{"formula": "tetragonal Zr2Pd9Bi", "sg": "P4/mmm", "xc": "ML-DFT (r2SCAN)", "formation energy [eV per atom]": -0.63}
{"formula": "Nb2O5", "sg": "C2/c", "xc": "ML-r²SCANh", "static k value": 35.4}
{"formula": "hexagonal TiWGe (10-10)", "sg": "P-62m", "xc": "ML-DFT (r2SCAN)", "WF [eV]": 4.37}
{"formula": "Ga2TeSe", "sg": "R3m", "xc": "ML-DFT (r2SCAN)", "electronic contribution to the dielectric constant from r2SCAN": 7.88}
{"formula": "Bi(0001)/orthorhombic perovskite-type CaTiO3(001)", "xc": "ML-r²SCAN+rVV10 with HSE06 band edges", "Schottky barrier to the conduction band [eV]": 0.67}
{"formula": "cubic nickel", "sg": "I-43m", "case": "dilute limit of Ag doping", "xc": "ML-DFT (r2SCAN)", "dissolution energy from the elemental solute [eV]": 1.23}
{"formula": "tetragonal MgGe2P2", "sg": "I4_1/amd", "case": "neutral Mg-site vacancy, Mg-rich chemical potentials", "xc": "ML-DFT (r2SCAN)", "ΔEf [eV]": 3.13}
{"formula": "NaRbCa2Bi2", "sg": "P4mm", "xc": "ML-r²SCAN+rVV10", "estimated VBM–CBM gap [eV]": 1.34}